Calculated results with some random noise added

Compound  System  Method  Energy gain upon Si_Hf(0) + Li_i(+1) → Si_Hf–Li_i(+1) [eV]
monoclinic HfO2  Si_Hf-Li_i pair  approximate HSE06  1.39